Surrogate-model predictions

Task: estimate the surrogate HSE06 hybrid DFT result for a sodium dopant on a hafnium site adjacent to a titanium dopant on a hafnium site in monoclinic hafnium dioxide [P21/c, monoclinic].
Answer: E_bind for Fermi energy at the conduction band edge (positive = bound) -0.86 eV